{"compound": "rhombohedral Gd2H4Se", "space_group": "R-3m, #166", "system": "(01-18) surface plane", "method": "ML-r²SCAN", "surface energy [J/m²]": 0.8}